Estimated by a model fitted to DFT

With ML-predicted r²SCAN+rVV10, we obtain for Ni3C(01-12) on a PdCoO2(0001) substrate a work of separation per unit area of 4.4 J m-2.

Calculations on NaF(100) on a Rb2TeCl6(100) substrate with ML-predicted r²SCAN+rVV10 yield a work of separation per unit area of 0.18 J m-2.